{"formula": "N9Zn2Sn", "sg": "P4/mmm", "xc": "ML-hybrid DFT (HSE06)", "estimated Eg [eV]": 0.0}
{"formula": "Ra4Al6O13", "sg": "I-43m", "xc": "an ML model of an optimally tuned hybrid with spin-orbit coupling", "estimated Eg [eV]": 5.9}
{"formula": "Ba5Sr5Ca6Te16", "sg": "R-3m", "xc": "ML-hybrid DFT (HSE06)", "estimated Eg [eV]": 2.1}
{"formula": "TlAgMg2Te4", "sg": "I-42m", "xc": "ML-hybrid DFT (HSE06)", "estimated Eg [eV]": 1.3}
{"formula": "MgGe2Te3", "sg": "P-1", "xc": "ML-hybrid DFT (HSE06)", "estimated Eg [eV]": 1.0}
{"formula": "Na8Zn2Ge3", "sg": "R-3c", "xc": "ML-hybrid DFT (HSE06)", "estimated Eg [eV]": 0.2}
{"formula": "Ba2AgScO4", "sg": "P4/mmm", "xc": "ML-hybrid DFT (HSE06)", "estimated Eg [eV]": 3.3}
{"formula": "Sc6Ti4SbAs4Se7", "sg": "C2/m", "xc": "ML-hybrid DFT (HSE06)", "estimated Eg [eV]": 0.0}
{"formula": "ZnP4PdPt2O16", "sg": "P-1", "xc": "ML-hybrid DFT (HSE06)", "estimated Eg [eV]": 2.7}
{"formula": "Ag3SnP7", "sg": "P21/m", "xc": "ML-hybrid DFT (HSE06)", "estimated Eg [eV]": 1.0}
{"formula": "BaHAlF6", "sg": "P312", "xc": "ML-hybrid DFT (HSE06)", "estimated Eg [eV]": 9.6}
{"formula": "Gd8Lu7ScO24", "sg": "P-1", "xc": "ML-hybrid DFT (HSE06)", "estimated Eg [eV]": 6.0}